Estimated by a model fitted to DFT

We ran surrogate HSE06 on Be on Al's site next to Hf on Al's site in alpha-Al2O3 and found that its binding energy with pair and constituents neutral is 6.43 eV.
We ran ML-predicted HSE06 on the Al_Ga-Na_i pair in wurtzite GaN [P63mc] and found that its binding energy, neutral complex from neutral partners is 0 eV.
When a single Ca atom replacing Ga directly beside the B_Ga substitutional defect in ZB GaAs is calculated with ML-estimated HSE06, the binding energy of the complex formed via B_Ga(0) + Ca_Ga(-1) → B_Ga–Ca_Ga(-1) is 0.22 eV.
When titanium at an indium site beside beryllium replacing an indium atom in bixbyite In2O3 is calculated with ML-HSE06, the binding energy for all-neutral constituents is 1.94 eV.
We ran ML-predicted HSE06 on a hydrogen interstitial beside substitutional gallium on the oxygen sublattice in wurtzite ZnO [P63mc] and found that its binding energy (positive if they attract) (Ga_O(+3) + H_i(+1) → Ga_O–H_i(+4)) is -1.12 eV.
When a complex of Ag occupying one Al site and one B atom in place of a host Al atom at nearest-neighbour separation in wurtzite AlN is calculated with estimated HSE06, the binding energy in the neutral charge state is 0.64 eV.
We ran estimated HSE06 on In on Hf's site next to interstitial N in monoclinic HfO2 [P21/c] and found that its binding energy when E_F lies at mid-gap is -0.02 eV.
When S on O's site next to interstitial C in alpha-quartz GeO2 [P3121] is calculated with ML-HSE06, the binding energy (attraction positive) for S_O(+2) + C_i(+2) → S_O–C_i(+4) is -1.37 eV.